Calculated results with some random noise added

## 4H-silicon carbide, F_C–V_Si pair
approximate DFT-HSE06 results
remark: v_Si can rearrange into a lower defect
pairing energy for neutral defects (> 0 is attractive): 5.56 eV

## α-quartz silica, C_Si–Fᵢ pair
approximate DFT-HSE06 results
remark: some electrons of C_Si–F_i(-3) may be the host's own; C_Si–F_i(-3) may not be converged; C_Si–F_i can rearrange into a lower defect
ε(-3/-2) − E_v: 7.53 eV

## diamond cubic silicon, Au_Si–Bi_Si pair
approximate DFT-HSE06 results
pairing energy for neutral defects (> 0 is attractive): 0.92 eV

## hafnium oxide (No. 29), La_Hf–Si_Hf pair
approximate DFT-HSE06 results
ε(-1/0) − E_v: 1.49 eV

## α-Al2O3 (R-3c), Cl on O's site next to Zr on Al's site
approximate DFT-HSE06 results
pairing energy for Cl_O• + Zr_Al• -> (Cl_O-Zr_Al)•• (> 0 is attractive): -0.46 eV

## Si3N4 (P63/m), Fe migration by the interstitial mechanism, β-phase, charge 0, unpaired electrons: 2
approximate DFT-r2SCAN results
E_mig along [0 0 1]: 0.48 eV

## Ga2O3 (C2/m), Y migration by the vacancy mechanism, β-phase, on Ga's site, paired with a vacancy of Ga, charge -3
approximate DFT-r2SCAN results
remark: r2SCAN's barrier changed by +0.34 eV from the smaller supercell to the larger, so it may not be converged in the cell's size; In r2SCAN a form with the empty site further from the guest, or the host further rearranged, lies up to 0.2 eV below the lowest compact form
E_mig along [0 1 0]: 1.47 eV

## wurtzite gallium nitride, B_Ga–Mg_Ga pair
approximate DFT-HSE06 results
pairing energy for Fermi energy at the conduction band edge (> 0 is attractive): 0.04 eV

## zircon-type hafnium silicate, N_O–Si_Hf pair
approximate DFT-HSE06 results
pairing energy for neutral defects (> 0 is attractive): 0.67 eV

## ordered Hf₀.₅Zr₀.₅O₂ (No. 7), La_Zr–Ta_Hf pair, alloy with ordered site occupancy
approximate DFT-HSE06 results
ε(0/+1) − E_v: 0.53 eV

## monoclinic zirconia, Mg_Zr–Ti_Zr pair
approximate DFT-HSE06 results
pairing energy for neutral defects (> 0 is attractive): -0.04 eV

## w-aluminum nitride, Hf_Al–Y_Al pair
approximate DFT-HSE06 results
pairing energy for Hf_Al′ + Y_Al× -> (Hf_Al-Y_Al)′ (> 0 is attractive): 0.85 eV